{"compound": "K3VCl6", "space_group": "C2", "method": "ML-r2SCAN+U+rVV10", "predicted band gap [eV]": 1.59}